- hexagonal HfMg3O5 (P63/mmc): ML-r²SCAN shifted to the HSE06 gap theoretical maximum power conversion efficiency of a 0.5 μm thick solar cell from direct absorption 0 %